Surrogate-model predictions

Formula  Functional  Remark  Work of separation [J/m²]
hexagonal Ho(10-11) deposited on orthorhombic BaCO₃(001)  surrogate r2SCAN+rVV10  this method failed a lab check: work of separation  1.1
rhombohedral RbSmO₂(0001) deposited on orthorhombic InS(101)  surrogate r2SCAN+rVV10  -  0.44
hexagonal Ho(10-10) deposited on rhombohedral SrCeN₂(10-14)  surrogate r2SCAN+rVV10  this method failed a lab check: work of separation  2.01
C15 ZrW₂(110) deposited on cubic TaIr₃(100)  surrogate r2SCAN+rVV10  -  5.47